Estimates, from a fitted model

For each compound: ML-estimated static permittivity; ML-estimated Debye characteristic temperature [K]; ML-estimated high-frequency dielectric constant; ML-estimated band gap [eV]; ML-estimated Young's modulus [GPa]
TiPAlO6: 9.7 650 3.2 3.71 170
Cd0.95Zn0.05As2: 17.1 220 11 1.00 55
barium niobium oxide BaNb4O11: 76 390 5.2 3.32 140
gallium iron telluride Ga0.2432Fe0.7298Te: 15.0 180 12 0.67 44
Sr9Zr12Ce2O36: 29.9 540 4.1 4.39 210
praseodymium platinum oxide Pr2Pt2O7: 14.0 410 6.0 1.52 210
Al0.9In0.1N: 9.7 820 4.3 4.96 290
MnH8O4F2 (P21/c, #14): 5.9 380 2.2 5.47 36
sodium terbium ruthenium sulfide NaTbRu2S6: 15.6 290 10 0.48 90
Na4Co7P6WO27: 8.5 460 3.0 3.29 100
CeTiNbO6: 38.4 450 4.8 2.31 160
neodymium titanium niobium oxide NdTiNbO6: 34.7 470 4.9 3.54 170
Ba2CoGe2S7: 9.5 250 4.8 2.44 49
Tl4H4Te10C19: 9.6 160 6.5 1.34 23
Ba0.9C0.1F2: 8.2 260 2.2 8.38 54
BrO2Ta: 28.4 250 4.7 3.03 100
Zn2SiO3.8S0.2: 6.6 440 2.8 5.22 110
SeF2: 5.6 180 2.8 3.63 22
CeTe1.15S0.7: 19.8 210 11 0.75 69
Ba2CeRuO6: 27.1 360 5.6 1.36 150
zirconium tin oxide Zr3SnO8: 22.2 530 4.5 5.00 200
tin vanadium sulfide SnV4S8: 14.8 350 13 0.24 100
VNaGe3O9: 8.2 430 3.2 3.35 90
CuH6F2S3 (P-1, #2): 5.7 270 3.3 2.59 23
indium gallium phosphide In0.61Ga0.39P: 12.1 340 9 1.82 100
Sr2TeSi2O8 (P4bm, #100): 9.3 400 3.1 4.59 90
SrSb4O11: 13.6 390 3.7 3.60 130
Sr4GdB3O10: 10.7 410 3.1 5.82 100
Zn0.63Fe0.37S: 10.6 310 6.2 2.04 79
Bi10Cs6S9Se9: 39.8 160 9 0.95 37
calcium niobium nickel oxide Ca3Nb2NiO9 (P-3m1, #164): 26.0 540 4.5 3.20 200
BeGaSiO4(OH): 7.0 690 2.8 6.77 200